At the ML-HSE06 + spin-orbit coupling level, InAs0.625P0.1875Sb0.1875/Hg0.3125Cd0.6875Se on ZnTe(001) (remark: this method failed a lab check) shows a conduction-band offset (Hg0.3125Cd0.6875Se minus InAs0.625P0.1875Sb0.1875) of -0.15 eV.
According to ML-r²SCAN+rVV10, amorphous SiSrPOx (Si:Sr:P = 60:32:8) (remark: a learned potential made the glass) has a density ρ of 3.13 g/cc.
According to ML-r²SCAN, amorphous Fe–Mo–Te (57 at.% Fe, 29 at.% Mo and 14 at.% Te) (remark: a learned potential made the glass) has a ΔE_form of 0.24 eV atom⁻¹.
At the ML-r²SCAN with HSE06 band edges level, a Hf2Au contact on ZnS (001) (remark: this method failed a lab check) shows an n-type barrier height of 0.93 eV.